About these data: all values are estimated by a machine-learned model of the named method and are neither calculated nor measured. Some random noise has been added.

Turning to the Ni(001)/corundum-type Al2O3(11-20) interface with C at a dose of 1.3e15 cm^-2 (remark: not checked against measurements), the surrogate r2SCAN meta-GGA relaxed separation work amounts to 0.03 J/m2.
The relaxed separation work that surrogate r2SCAN meta-GGA assigns to Cr(110) on TiB(101) with 2.9e14 N atoms per square centimetre where the two meet (remark: not checked against measurements) is 3.55 J/m2.
For reference, the surrogate HSE06 hybrid DFT binding energy of the complex (positive = bound) for neutral defects for Pt on Ge's site next to interstitial Pd in zinc-blende SiGe (F-43m, an ordered alloy) is 1.04 eV.
The surrogate HSE06 hybrid DFT result for the pair dissociation energy (energy needed to split the neutral pair into isolated neutral defects) of Ge occupying one Mo site adjacent to the Ru_Mo substitutional defect in monolayer MoSe2 is 1.23 eV.
Q: What is the surrogate r2SCAN meta-GGA bulk-to-interface segregation energy for the TaGe2 (CrSi2 type)/Ge(111) interface with Te at a site normally held by Ge (remark: an idealized interface)? A: -2.58 eV.
Checked the surrogate r2SCAN meta-GGA work of separation (relaxed separated slabs minus the joined interface, per unit area, with the impurity on its preferred side) for the Pd(001)/SnO2(110) junction incorporating 11.6 atoms/nm² of B (remark: not checked against measurements) and got 1.64 J/m2.
In the surrogate r2SCAN meta-GGA description of a layer of Nb(110) on a substrate of S-terminated Ti2SC(0001) with a sheet density of 9.0e14 H atoms per cm² sandwiched between them (remark: not checked against measurements), the relaxed separation work is 1.48 J/m2.
As for an extra Ag atom between lattice sites at the Si3Ge(001) face beneath a layer of a-Al0.5Ca0.5O0.91N0.23 (remark: an idealized interface; a learned potential made the glass), the solute segregation energy (energy with the dopant at its preferred interface site less that with it in the semiconductor) with surrogate r2SCAN meta-GGA comes out at about -1.0 eV.
When Bi on a host lattice site in the interfacial region of NbGe2/Si(111) (remark: an idealized interface) is treated with surrogate r2SCAN meta-GGA, the dopant segregation energy (positive if the dopant prefers the semiconductor interior to every interface site) is -1.6 eV.
